compound, space group, system, theory, remark, transition level ε(0/+) measured from the VBM [eV]
TiO2, Pbca, niobium-for-titanium substitution, ML-HSE06 hybrid DFT, further charges may be stable, 3.71
MgAg2Au2S7, P21/m, sulfur on the magnesium site, ML-DD-RSH-CAM, further charges may be stable, 0.36